compound; symmetry; theory; predicted band-gap energy [eV]
SrRh2Se4; No. 11; ML-r2SCAN meta-GGA; 0.71
TaNiRuPd; No. 47; ML-r2SCAN meta-GGA; 0.00